Estimated by a model fitted to DFT

1. monoclinic HfO2, complex of substitutional calcium on the hafnium sublattice and copper at a hafnium site: estimated HSE06 pair binding energy at total charge -4 -0.36 eV